* amorphous GaScO₃ deposited on gallium nitride: ML-r2SCAN with hybrid band edges (remark: a learned potential made the glass; this method failed a lab check) electron barrier 1.18 eV